Rough figures, taken from calculations and perturbed at random

| formula | symmetry | system | method | result |
|---|---|---|---|---|
| monoclinic hafnium oxide | - | zirconium-for-hafnium substitution next to a lanthanum-for-hafnium substitution | approximate HSE | binding energy (positive if they attract) (La_Hf(0) + Zr_Hf(0) → La_Hf–Zr_Hf(0)) 0.28 eV |
| α-Al2O3 | R-3c | La on Al's site next to Mg on Al's site | approximate HSE | binding energy (positive if they attract) (La_Al(+2) + Mg_Al(0) → La_Al–Mg_Al(+2)) 0.54 eV |
| 3C-SiC | F-43m | B on Si's site next to B on Si's site | approximate HSE | binding energy (positive if they attract) (B_Si(-1) + B_Si(0) → B_Si–B_Si(-1)) 0.53 eV |